Surrogate-model predictions

Fm-3m PaAs(100) on Pm-3m PdCu3(100) was studied in ML-estimated r2SCAN+rVV10, where its work of separation (WoS) equals 2.88 J/m².
Within ML-estimated r2SCAN+rVV10, P63/mmc Tl(10-10) on I41/a SrZnF4(001) (remark: this method failed a lab check: work of separation) is found to have a work of separation (WoS) of 0.33 J/m².
P63/mmc RhTe(10-10) on Pnma LaGaO3(100) was studied in ML-estimated r2SCAN+rVV10 (remark: this method failed a lab check: work of separation), where its work of separation (WoS) equals 0.43 J/m².
Within ML-estimated r2SCAN+rVV10, CoAl(110) on CdF2(110) (fluorite structure) (remark: this method failed a lab check: a work of adhesion's change between two substrates) is found to have an interfacial cleavage energy of 1.31 J/m².
Rh2S3(010) [Pbcn]/BAs(110) [F-43m] was studied in ML-estimated r2SCAN+rVV10, where its work of separation (WoS) equals 1.88 J/m².
HfTe2(0001) [P-3m1]/Au(111) [Fm-3m] was studied in ML-estimated r2SCAN+rVV10, where its work of separation (WoS) equals 0.74 J/m².
P63/mmc ZrNi3(0001) on Pbcn V2C(010) was studied in ML-estimated r2SCAN+rVV10, where its work of separation (WoS) equals 4.54 J/m².
PtIn2(111) [Fm-3m]/Cu2SnS3(010) [Cc] was studied in ML-estimated r2SCAN+rVV10 (remark: this method failed a lab check: work of separation), where its work of separation (WoS) equals 1.15 J/m².
Pm-3m ScRh3(100) on P4/nmm SnO(001) was studied in ML-estimated r2SCAN+rVV10 (remark: this method failed a lab check: work of separation), where its work of separation (WoS) equals 2.43 J/m².
In(101) [I4/mmm]/NdMg2(111) [Fd-3m] was studied in ML-estimated r2SCAN+rVV10, where its work of separation (WoS) equals 1.89 J/m².
Within ML-estimated r2SCAN+rVV10, PtGe(001) [Pnma]/Zn(10-10) [P63/mmc] is found to have a work of separation (WoS) of 1.74 J/m².
Fd-3m LaRh2(111) on Fd-3m Si(110) was studied in ML-estimated r2SCAN+rVV10 (remark: this method failed a lab check: work of separation), where its work of separation (WoS) equals 2.94 J/m².